Machine-learning estimates, not calculations

monoclinic HfO2, Li interstitial and one Te atom in place of a host O atom on neighbouring sites | estimated HSE06 | binding energy (positive if they attract) (Fermi level at mid-gap) 0.3 eV